# Surrogate-model predictions (not first-principles results)

We ran ML-r2SCAN+rVV10 on rhombohedral MgS8Ti3Zr (R-3m) and found that its bulk modulus is 58 GPa.
When tetragonal Al4GeLiNaSi (P4/nmm) is calculated with ML-r2SCAN+rVV10, the bulk modulus is 52 GPa.
We ran ML-DFT-r2SCAN on tetragonal La3MgRh2Ru2 (P4/mmm) and found that its bulk modulus is 92 GPa.
When rhombohedral F6MgPd (R-3) is calculated with ML-DFT-r2SCAN, the bulk modulus is 39 GPa.
We ran ML-DFT-r2SCAN on orthorhombic AlRu6Si5 (Immm) and found that its bulk modulus is 273 GPa.
When triclinic HMoO5Ta (P-1) is calculated with ML-r2SCAN+U+rVV10, the bulk modulus is 115 GPa.
When Y6Hf3Zr3Ti3Sn4 (P-4m2) is calculated with ML-DFT-r2SCAN, the bulk modulus is 78 GPa.
When monoclinic F6K3Tl (P21/c) is calculated with ML-r2SCAN+rVV10, the bulk modulus is 36 GPa.